Surrogate-model predictions

ML-predicted r2SCAN+rVV10 run on PtSn2(111) (Fm-3m)/TaSi2(10-11) (P6422) finished: work of separation = 1.84 J/m^2
ML-predicted r2SCAN+rVV10 run on CoGe2(111) (Cmce)/Lu(0001) (P63/mmc) finished: work of separation = 3.27 J/m^2